Wherever a method is named below, the value is a machine-learned estimate of what it would give, not a calculation or measurement. Some random noise has been added.

ML-estimated HSE06 predicts the trap binding energy (last interstitial only, all species neutral, positive if trapped) for the vacancy-centred Mg3V cluster in germanium after capturing the O_i defect to be 3.67 eV.
The ML-estimated r2SCAN+rVV10 number for the relaxed film-substrate work of separation of the Ga(010)/ThO2(110) (fluorite structure) junction incorporating 7.2 atoms of O per square nanometre (remark: this method failed a lab check: a work of adhesion's change between two substrates) is 1.47 J/m².
For the relaxed separation work of a film of W(110) on NbO(110) (niobium monoxide structure) with 3/4 ML of O at the interface (remark: this method has passed no lab check, and failed one on pairs that react), ML-estimated r2SCAN+rVV10 yields 2.1 J/m².
Next is Rh(111)/KBr(001) (rock salt structure) with S at a coverage of 1/4 ML between film and substrate (remark: not checked against measurements), where ML-estimated r2SCAN puts the relaxed work of separation (cost per unit area of detaching the film, with the impurity on the more favourable face) at 0.1 J/m2.
ML-estimated r2SCAN puts the segregation energy per atom (most stable interface position minus a position inside the semiconductor) for an interstitial N atom in the interfacial region of amorphous Ca0.8Ge0.2O1.2/SiGe(001) (remark: an idealized interface; a learned potential made the glass) at -1.77 eV.
Result for the first-neighbour pair formed by Sr on the In sublattice and the Au-on-In substitution in InP, ML-estimated HSE06 level, neutral-pair binding energy (positive when the pair is more stable than its separate neutral parts): 0.4 eV.
The ML-estimated HSE06 number for the total cluster binding energy of the CInV complex in silicon (remark: all defects neutral) is 2.3 eV.
Modelling a complex of one vacancy and one S and two As on adjoining lattice sites in silicon with ML-estimated HSE06, one finds that the overall cluster binding energy (all species neutral, positive when more stable than the fully separated parts) is about 6.2 eV.
ML-estimated HSE06 predicts the pairwise binding energy for In on the Ti sublattice in the first coordination shell of the vanadium interstitial in tetragonal SrTiO3 (remark: all defects neutral) to be 3.6 eV.
Checked the ML-estimated HSE06 cluster binding energy (isolated neutral vacancy and dopants minus the neutral cluster) for a vacancy decorated with one N and two B on adjacent substitutional sites in Ge (Fd-3m) and got about 2.0 eV.
The ML-estimated r2SCAN+rVV10 film-substrate work of separation (including relaxation, with the impurity remaining on the surface where it is more stable) for Zr(0001) bonded to Ti-ended TiB2(0001) (aluminium diboride structure) with 2.9e14 atoms/cm² of H in between (remark: this method has passed no lab check, and failed one on pairs that react) is 4.0 J/m².
ML-estimated HSE06 predicts the pair binding energy for a complex of the Ru-on-Si substitution and interstitial Nb at nearest-neighbour separation in silicon (remark: all defects neutral) to be 2.2 eV.
For interstitial Mn in the first coordination shell of Se at a site normally held by Si in silicon, we find the ML-estimated HSE06 neutral-pair binding energy to be about 1.11 eV.
Within ML-estimated r2SCAN, the interfacial segregation energy (energy at the preferred interface site, taking the semiconductor interior as zero) for substitutional B located at the Si(110)/PtGe2 boundary (remark: an idealized interface) comes to -0.56 eV.
Estimated pair binding energy (neutral charge states, negative if unbound) for the Sr_Ga substitutional defect in the first coordination shell of the Co-on-Ga substitution in In0.5Ga0.5As, with In and Ga in alternate (001) planes (the real alloy is mostly random) (ML-estimated HSE06): about 0.74 eV.
ML-estimated r2SCAN interface segregation energy for the Ag3Sb (relaxed from COD 1510041)/Si(111) interface with a single Mg atom replacing Si (remark: an idealized interface): about -1.4 eV.
Modelling B at an interstitial site trapped at the In vacancy in InGaAs2 (P-4m2) with ML-estimated HSE06, one finds that the pair binding strength (energy by which the neutral pair lies below its separate neutral constituents) is about 3.3 eV.
Density functional theory with ML-estimated r2SCAN puts the energy of segregation (dopant at the optimal interface site minus dopant in the semiconductor) for interstitial W at the V3Ge/Si(001) interface (remark: an idealized interface) at -3.0 eV.
